Q: What does ML-HSE06 give for K1 La1 O4 V1 in P4/nmm?
A: The estimated band gap E_g is 2.79 eV.

Q: What does ML-HSE06 give for Mn3 O24 P6 Pb1 in P1?
A: The estimated band gap E_g is 0.48 eV.

Task: estimate the ML-HSE06 result for F5 Rb4 Tl1 in I4.
Answer: estimated band gap E_g 5.76 eV

Task: estimate the ML-HSE06 result for Cl1 F1 Na6 O8 W2 in P4/nmm.
Answer: estimated band gap E_g 6.16 eV